## Sc3Si5 on SiGe(110)
ML-DFT-r2SCAN results
interface energy: 0.7 J/m²

## HfSn on top of InGaAs2(001)
ML-DFT-r2SCAN results
interface energy: 0.1 J/m²